ML estimates for real and hypothetical materials.

With ML-r2SCAN+U, we obtain for PdCoCa₂O₅ (Cmc2₁, No. 36) an average electron effective mass of 1.01 m_0. Calculations on chromium(III) tantalate (C2/m, No. 12) with ML-r2SCAN+U yield an average electron effective mass of 1.49 m_0. Calculations on Zn₂RuH₆ (R3̄, No. 148) with ML-r²SCAN yield an average electron effective mass of 0.85 m_0. Calculations on Al₉H₈MnO₈ (P1̄, No. 2) with ML-r2SCAN+rVV10 yield an average electron effective mass of 1.94 m_0.